{"compound": "Pr₂NiO₄", "space_group": "P4₁22", "method": "ML-r2SCAN+U and HSE06", "optical permittivity ε_opt": 4.29}
{"compound": "amorphous Sb27Al12Se61", "method": "ML-r2SCAN+rVV10", "remark": "a learned potential made the glass", "mass density ρ_m [g cm⁻³]": 4.82}
{"compound": "Si₀.₉₄Te₀.₀₆O₂ glass", "method": "ML-r2SCAN+rVV10", "remark": "a learned potential made the glass", "Young's modulus E [GPa]": 65}
{"compound": "Ta₂Se contact to 1L-GaS", "method": "ML-r2SCAN+rVV10 with HSE06 band edges", "remark": "this method failed a lab check", "barrier height Φ_Bn [eV]": 0.37}
{"compound": "Ba₇ZrB₆O₁₈", "space_group": "R3̄", "system": "Na_Ba defect", "method": "ML-r2SCAN with HSE06 band edges", "remark": "further charges may be stable", "(+/0) CTL above the VBM [eV]": 0.56}
{"compound": "In₇SbS₅", "space_group": "Cmcm", "method": "ML-r2SCAN+rVV10", "incompressibility [GPa]": 43.1}
{"compound": "MnSrC", "space_group": "P4/nmm", "method": "ML-r2SCAN+rVV10", "predicted E_g [eV]": 0.00}
{"compound": "orthorhombic Ca₃SiO(100)/trigonal Si₃N₄(101̄0) interface", "method": "ML-r2SCAN+rVV10 with HSE06 band edges", "barrier height for holes going from the film to the substrate [eV]": 2.96}
{"compound": "PdCaAs", "space_group": "P6̄m2", "method": "ML-r2SCAN", "formation energy from the elements [eV/atom]": -1.06}
{"compound": "PdCoV₄GdO₁₂", "space_group": "P1̄", "method": "ML-r2SCAN+U", "formation energy from the elements [eV/atom]": -2.32}
{"compound": "Co₄DySi", "space_group": "Pm", "method": "ML-r2SCAN", "ω_p [eV]": 2.70}
{"compound": "amorphous Se83Al17 oxide", "method": "ML-r2SCAN+rVV10", "remark": "a learned potential made the glass", "mass density ρ_m [g cm⁻³]": 3.96}
{"compound": "(111)-oriented ZnVY₄ surface", "space_group": "F4̄3m", "method": "ML-r2SCAN", "E_surf [J/m2]": 1.10}
{"compound": "NbNiSi2", "space_group": "P4/nmm", "system": "neutral Si vacancy, Si-rich", "method": "ML-r2SCAN", "formation enthalpy [eV]": 2.40}
{"compound": "(130)-oriented scandium orthovanadate surface", "space_group": "Cmcm", "method": "ML-r2SCAN+rVV10", "E_surf [J/m2]": 0.88}
{"compound": "rhombohedral RbErO₂(0001) with a tetragonal SnO₂(100) overlayer", "method": "ML-r2SCAN+rVV10", "remark": "this method failed a lab check", "work per unit area to separate the interface into two free surfaces [J/m2]": 0.56}
{"compound": "film of crystalline Nb₃YN₄ on HfSiO₄", "method": "ML-r2SCAN", "remark": "a learned potential made the glass; this method failed a lab check", "eWF [eV]": 3.89}
{"compound": "(201)-oriented Bi₄InAu₃Ba₂ surface", "space_group": "P4̄m2", "method": "ML-r2SCAN+rVV10", "E_surf [J/m2]": 0.57}
{"compound": "β-In₀.₅Ga₁.₅O₃/β-Ga₂O₃ heterojunction on a (010) β-Al₀.₅Ga₁.₅O₃ substrate", "method": "an ML model of a dielectric-dependent hybrid + SOC", "remark": "this method failed a lab check", "barrier height for holes going from the first layer to the second layer [eV]": 0.09}
{"compound": "Cd2(AsO4)F", "space_group": "C2/c", "system": "(100) surface, from the bulk band edges", "method": "ML-r2SCAN", "E_vac − E_VBM [eV]": 7.48}
{"compound": "Ga₀.₃₂Ge₀.₂₆Sn₀.₂₄W₀.₁₈O₂.₀₂ glass", "method": "ML-r2SCAN", "remark": "a learned potential made the glass", "low-frequency dielectric constant": 10.2}
{"compound": "Mo₃InKCsO₁₂", "space_group": "P1̄", "method": "ML-HSE06", "predicted E_g [eV]": 2.10}
{"compound": "(001)-oriented SrSb₂ surface", "space_group": "P2₁/m", "method": "ML-r2SCAN+rVV10", "E_surf [J/m2]": 0.60}
{"compound": "amorphous As29Te71", "method": "ML-r2SCAN with HSE06's shift", "remark": "a learned potential made the glass; this method failed a lab check", "predicted E_g (Tauc) [eV]": 0.63}
{"compound": "(010)-oriented BeSi₃P₂ surface", "space_group": "Cmc2₁", "method": "ML-r2SCAN", "E_vac − E_VBM [eV]": 5.12}
{"compound": "ZnBaSiS₄", "space_group": "Ama2", "method": "ML-r2SCAN", "optical permittivity ε_opt": 4.47}
{"compound": "Sb₄Pt₃Bi₈", "space_group": "P4̄m2", "method": "ML-r2SCAN+rVV10", "predicted E_g [eV]": 0.00}
{"compound": "(112)-oriented Au₂AgCa surface", "space_group": "Cmcm", "method": "ML-r2SCAN", "work function φ [eV]": 3.67}
{"compound": "CdS/In₀.₃₁₂₅Ga₀.₆₈₇₅P heterojunction on a (001) InP substrate", "method": "ML-HSE06 + SOC", "remark": "this method failed a lab check", "barrier height for electrons going from the first layer to the second layer [eV]": 0.46}
{"compound": "(201)-oriented Pd₄Ti₅O surface", "space_group": "C2/m", "method": "ML-r2SCAN", "work function φ [eV]": 3.96}
{"compound": "Ga₂Ca₃As₄", "space_group": "C2/c", "system": "B_As defect", "method": "ML-HSE06", "remark": "further charges may be stable", "(0/−) CTL above the VBM [eV]": 0.11}
{"compound": "(001)-oriented CaBa₂O₂Cl₂ surface", "space_group": "I4/mmm", "method": "ML-r2SCAN+rVV10", "E_vac − E_VBM [eV]": 5.16}